amorphous Si54Sr31Ta15 oxynitride with 49% N
functional: ML-r2SCAN with HSE06's shift
remark: a learned potential made the glass; this method failed a lab check
index of refraction (n) for 633 nm light: 1.917

25P₂O₅–40BaO–35HfO₂ glass (mol%)
functional: ML-r2SCAN with HSE06's shift
remark: a learned potential made the glass; this method failed a lab check
index of refraction (n) for 633 nm light: 1.731

amorphous P64Co36 oxide
functional: ML-r2SCAN with HSE06's shift
remark: a learned potential made the glass; this method failed a lab check
index of refraction (n) for 633 nm light: 1.709

amorphous Pb53Bi47 oxide
functional: ML-r2SCAN with HSE06's shift
remark: a learned potential made the glass; this method failed a lab check
index of refraction (n) for 633 nm light: 2.367

Si₀.₇₈Ti₀.₂₂O₁.₇₄₂N₀.₁₇₂ glass
functional: ML-r2SCAN with HSE06's shift
remark: a learned potential made the glass; this method failed a lab check
index of refraction (n) for 633 nm light: 1.674

55Ta₂O₅–45PbO glass (mol%)
functional: ML-r2SCAN with HSE06's shift
remark: a learned potential made the glass; this method failed a lab check
index of refraction (n) for 633 nm light: 2.149

57SnO₂–31SiO₂–12CaO glass (mol%)
functional: ML-r2SCAN with HSE06's shift
remark: a learned potential made the glass; this method failed a lab check
index of refraction (n) for 633 nm light: 1.837

80.2Al₂O₃–19.8GeO₂ glass (mol%)
functional: ML-r2SCAN with HSE06's shift
remark: a learned potential made the glass; this method failed a lab check
index of refraction (n) for 633 nm light: 1.700

39Al₂O₃–36B₂O₃–25Ta₂O₅ glass (mol%)
functional: ML-r2SCAN with HSE06's shift
remark: a learned potential made the glass; this method failed a lab check
index of refraction (n) for 633 nm light: 1.737

Si₃₅N₃₆H₁₁C₁₈ glass (2.765 g/cc)
functional: ML-r2SCAN with HSE06's shift
remark: a learned potential made the glass; this method failed a lab check
index of refraction (n) for 633 nm light: 2.207

77.3SiO₂–16B₂O₃–6.7Al₂O₃ glass (mol%)
functional: ML-r2SCAN with HSE06's shift
remark: a learned potential made the glass; this method failed a lab check
index of refraction (n) for 633 nm light: 1.469

55.1SiO₂–22.5Al₂O₃–17.4K₂O–5.1B₂O₃ glass (mol%)
functional: ML-r2SCAN with HSE06's shift
remark: a learned potential made the glass; this method failed a lab check
index of refraction (n) for 633 nm light: 1.486

91.3SiO₂–8.7Li₂O glass (mol%)
functional: ML-r2SCAN with HSE06's shift
remark: a learned potential made the glass; this method failed a lab check
index of refraction (n) for 633 nm light: 1.486

amorphous Te45Nb41Ca14 oxide
functional: ML-r2SCAN with HSE06's shift
remark: a learned potential made the glass; this method failed a lab check
index of refraction (n) for 633 nm light: 2.119

64.8SnO₂–23.5GeO₂–11.7In₂O₃ glass (mol%)
functional: ML-r2SCAN with HSE06's shift
remark: a learned potential made the glass; this method failed a lab check
index of refraction (n) for 633 nm light: 2.030

59.2In₂O₃–33.3SiO₂–7.5Al₂O₃ glass (mol%)
functional: ML-r2SCAN with HSE06's shift
remark: a learned potential made the glass; this method failed a lab check
index of refraction (n) for 633 nm light: 1.937

Hf₀.₇₉Si₀.₁₁Al₀.₁O₁.₅₁₇N₀.₂₈₉ glass
functional: ML-r2SCAN with HSE06's shift
remark: a learned potential made the glass; this method failed a lab check
index of refraction (n) for 633 nm light: 2.117

51HfO₂–30TiO₂–19ZrO₂ glass (mol%)
functional: ML-r2SCAN with HSE06's shift
remark: a learned potential made the glass; this method failed a lab check
index of refraction (n) for 633 nm light: 2.204

amorphous Al66La16Si11Hf7 oxynitride with 23% N
functional: ML-r2SCAN with HSE06's shift
remark: a learned potential made the glass; this method failed a lab check
index of refraction (n) for 633 nm light: 1.876

85.1TeO₂–14.9Lu₂O₃ glass (mol%)
functional: ML-r2SCAN with HSE06's shift
remark: a learned potential made the glass; this method failed a lab check
index of refraction (n) for 633 nm light: 2.080

amorphous Al80W20 oxynitride with 60% N
functional: ML-r2SCAN with HSE06's shift
remark: a learned potential made the glass; this method failed a lab check
index of refraction (n) for 633 nm light: 2.129

71SiO₂–17.4K₂O–7.7P₂O₅–3.9Na₂O glass (mol%)
functional: ML-r2SCAN with HSE06's shift
remark: a learned potential made the glass; this method failed a lab check
index of refraction (n) for 633 nm light: 1.472

amorphous Sn73Sb27 oxide
functional: ML-r2SCAN with HSE06's shift
remark: a learned potential made the glass; this method failed a lab check
index of refraction (n) for 633 nm light: 2.076

amorphous Si55C24W21 oxide
functional: ML-r2SCAN with HSE06's shift
remark: a learned potential made the glass; this method failed a lab check
index of refraction (n) for 633 nm light: 1.599